crystal  theory  remark  n-type SBH [eV]
1L MoSi2N4 on an IrTe2 electrode  ML-r2SCAN+rVV10 with HSE06 band edges  this method failed a lab check  1.4
1L Bi2Te3 on an Ir(100) electrode  ML-r2SCAN+rVV10 with HSE06 band edges  this method failed a lab check  -0.5
1L PdSe2 on a NiAl(110) electrode  ML-r2SCAN+rVV10 with HSE06 band edges  this method failed a lab check  1.0
1L InSe on a Ni(111) electrode  ML-r2SCAN+rVV10 with HSE06 band edges  this method failed a lab check  0.4
1L PdS2 on a RuAl(110) electrode  ML-r2SCAN+rVV10 with HSE06 band edges  this method failed a lab check  0.8
monolayer PtTe2 on TiSe2  ML-r2SCAN+rVV10 with HSE06 band edges  this method failed a lab check  1.0
1L SnO on an Au(110) electrode  ML-r2SCAN+rVV10 with HSE06 band edges  this method failed a lab check  1.6
monolayer SnS on VTe2  ML-r2SCAN+rVV10 with HSE06 band edges  this method failed a lab check  1.6
1L α-In2Se3 (octahedral In down) on a 1T-TaSe2 electrode  ML-r2SCAN+rVV10 with HSE06 band edges  this method failed a lab check  -0.1
1L SnS on an AuIn2(111) electrode  ML-r2SCAN+rVV10 with HSE06 band edges  this method failed a lab check  0.8
1L Bi2Te3 on a TaC(100) electrode  ML-r2SCAN+rVV10 with HSE06 band edges  this method failed a lab check  -0.9
1L HfS2 on a Ru(0001) electrode  ML-r2SCAN+rVV10 with HSE06 band edges  this method failed a lab check  0.4
monolayer HfS2 on Mg(0001)  ML-r2SCAN+rVV10 with HSE06 band edges  this method failed a lab check  0.3
1L MoS2 on a Sb(0001) electrode  ML-r2SCAN+rVV10 with HSE06 band edges  this method failed a lab check  0.2
1L MoS2 on a HfN(100) electrode  ML-r2SCAN+rVV10 with HSE06 band edges  this method failed a lab check  0.3
monolayer ZrNCl on AuAl2(111)  ML-r2SCAN+rVV10 with HSE06 band edges  this method failed a lab check  0.1
1L PbI2 on a Mg(0001) electrode  ML-r2SCAN+rVV10 with HSE06 band edges  this method failed a lab check  -0.3
monolayer phosphorene on AuAl2(111)  ML-r2SCAN+rVV10 with HSE06 band edges  this method failed a lab check  0.4
1L WS2 on a NiTe2 electrode  ML-r2SCAN+rVV10 with HSE06 band edges  this method failed a lab check  0.8
1L MoSe2 on a ZrSiS electrode  ML-r2SCAN+rVV10 with HSE06 band edges  this method failed a lab check  1.1
1L GaSe on a TiN(100) electrode  ML-r2SCAN+rVV10 with HSE06 band edges  this method failed a lab check  0.3
1L arsenene on a NiSi2(111) electrode  ML-r2SCAN+rVV10 with HSE06 band edges  this method failed a lab check  0.8
1L MoSSe (S side down) on a Ga(010) electrode  ML-r2SCAN+rVV10 with HSE06 band edges  this method failed a lab check  0.4
monolayer GeS on ZrSiSe  ML-r2SCAN+rVV10 with HSE06 band edges  this method failed a lab check  1.7
1L SnSe2 on a Ru(10-11) electrode  ML-r2SCAN+rVV10 with HSE06 band edges  this method failed a lab check  0.4
1L InSe on a TiN(100) electrode  ML-r2SCAN+rVV10 with HSE06 band edges  this method failed a lab check  -0.1
1L PdS2 on a ZrN(100) electrode  ML-r2SCAN+rVV10 with HSE06 band edges  this method failed a lab check  0.9
1L ZrSe2 on an AuIn2(111) electrode  ML-r2SCAN+rVV10 with HSE06 band edges  this method failed a lab check  0.2
monolayer α-In2Se3 (tetrahedral In down) on TiTe2  ML-r2SCAN+rVV10 with HSE06 band edges  this method failed a lab check  1.0
1L phosphorene on a VSe2 electrode  ML-r2SCAN+rVV10 with HSE06 band edges  this method failed a lab check  1.2
1L WSe2 on a ZrC(100) electrode  ML-r2SCAN+rVV10 with HSE06 band edges  this method failed a lab check  0.5
1L BiOBr on a Ta(110) electrode  ML-r2SCAN+rVV10 with HSE06 band edges  this method failed a lab check  -0.6